{"formula": "Fr2 Pd3 S4", "sg": "Fmmm", "xc": "ML-HSE06, on the structure from r2SCAN+rVV10", "high-frequency dielectric constant (HSE06)": 5.66}